Estimated by a model fitted to DFT

Q: What does ML-estimated r2SCAN give for the Nb_N-V_N pair in rock-salt ZrN?
A: The migration enthalpy is 4.01 eV.

Q: What does estimated r2SCAN give for W_int, q = 0 in GaSb (zinc-blende)?
A: The activation energy for migration is 1.04 eV.

Task: estimate the ML-estimated r2SCAN result for interstitial Zr carrying total charge 0 in orthorhombic YF3.
Answer: migration barrier 1.16 eV

Task: estimate the surrogate r2SCAN result for Sn migration by the vacancy mechanism in Pt [Fm-3m] (fcc, on Pt's site, paired with a vacancy of Pt).
Answer: migration energy 1.36 eV